Neither calculated nor measured, every value below is a machine-learned model's estimate of what the named method would find. Some random noise has been added.

Estimated r2SCAN+rVV10 predicts the relaxed separation work for a layer of Pt(111) on a substrate of rutile-type RuO2(110) with 6.4 atoms/nm² of H sandwiched between them (remark: this method has passed no lab check, and failed one on pairs that react) to be 1.63 J/m2.
The relaxed film-substrate work of separation obtained with estimated r2SCAN for Cu(111) deposited over P impurities at 1.2e15 cm⁻² on Sr-ended orthorhombic perovskite-type SrZrO3(101) (remark: not checked against measurements) is 0.5 J/m².
The value we adopt for the estimated r2SCAN relaxed separation energy per unit area of the RuAl(110)/β-gallia-type Al2O3(100) junction incorporating 6.1 B atoms per square nanometre (remark: not checked against measurements) is 0.1 J/m².
In the case of the Pd(111)/Hf-ended orthorhombic perovskite-type SrHfO3(101) junction incorporating 1.4e15 atoms/cm² of F (remark: not checked against measurements), the work of separation from estimated r2SCAN is 1.38 J/m2.
The estimated r2SCAN+rVV10 result for the work of separation after relaxation of an overlayer of Ag(001) on TeO2(101) (paratellurite structure) with 3.5 Mg atoms per square nanometre at the buried interface (remark: this method failed a lab check: a work of adhesion's change between two substrates) is 0.61 J/m².
Question: For the RuAl(110)-on-fluorite-type CaF2(110) interface carrying S at a coverage of 0.58 ML (remark: not checked against measurements), what is the relaxed interfacial work of separation in estimated r2SCAN? Answer: about 0.2 J/m².
Here the impurity-modified work of separation for the Nb(110)/TiO2-ended BaTiO3(001) (cubic perovskite structure) stack with 1.3e15 Cr atoms per square centimetre between the layers (remark: not checked against measurements) is given by estimated r2SCAN as 2.76 J/m2.
Density functional theory with estimated r2SCAN puts the relaxed separation work for the Bi(0001)/TaN(10-10) (tungsten carbide structure) junction incorporating 8.9 atoms/nm² of Zr (remark: not checked against measurements) at about 2.06 J/m².
The estimated r2SCAN+rVV10 result for the work of separation after relaxation of In(101) on Ti5Si3(10-10) (Mn5Si3 structure) with 13.2 B atoms per square nanometre where the two meet (remark: this method has passed no lab check, and failed one on pairs that react) is about 1.49 J/m2.
Property: interfacial work of separation; system: an overlayer of Bi(0001) on W-ended W2B(001) (CuAl2 structure) with C at 0.43 monolayer coverage at the buried interface (remark: this method has passed no lab check, and failed one on pairs that react); estimated r2SCAN+rVV10 value: about 2.3 J/m².
Our estimated r2SCAN+rVV10 estimate of the relaxed separation work (lower of the values for leaving the impurity on the film or on the substrate) for Ir(001) on Li2SiO3(100) (lithium metasilicate structure) with 8.7e14 atoms/cm² of F where the two meet (remark: this method failed a lab check: a work of adhesion's change between two substrates) is 0.88 J/m².
The estimated r2SCAN+rVV10 value of the work of separation after relaxation for a layer of Cr(110) on a substrate of rock salt-type TaC(110) with 5.9 atoms/nm² of N sandwiched between them (remark: this method has passed no lab check, and failed one on pairs that react) is 3.0 J/m².
When MgF2(100) (rutile structure) coated with Ag(001), with 1/3 ML of O at the boundary (remark: this method failed a lab check: a work of adhesion's change between two substrates) is treated with estimated r2SCAN+rVV10, the work of separation (relaxed separated slabs minus the joined interface, per unit area, with the impurity on its preferred side) is 0.72 J/m2.
Next is the Ce(111)/Sr-ended orthorhombic perovskite-type SrHfO3(101) interface with H at 0.20 monolayer coverage (remark: not checked against measurements), where estimated r2SCAN puts the relaxed separation energy per unit area at about 1.31 J/m².
Estimated r2SCAN+rVV10 puts the work of adhesion (energy per area to part the interface into relaxed surfaces, leaving the impurity where the energy is lower) for the Rh(001)-on-β-gallia-type Ga2O3(100) interface carrying 8.5 atoms/nm² of N (remark: this method failed a lab check: a work of adhesion's change between two substrates) at 0.66 J/m².
The estimated r2SCAN data give the work of separation (relaxed separated slabs minus the joined interface, per unit area, with the impurity on its preferred side) for the Sb(0001)/Zr-ended aluminium diboride-type ZrB2(0001) interface with 8.7 atoms of C per square nanometre (remark: not checked against measurements) as 0.4 J/m2.
The relaxed work of separation (cost per unit area of detaching the film, with the impurity on the more favourable face) for Ag(001) deposited over 1.2e15 B atoms per square centimetre on Ta-ended 211 MAX-type Ta2AlC(0001) (remark: this method has passed no lab check, and failed one on pairs that react), according to estimated r2SCAN+rVV10, is 2.5 J/m2.
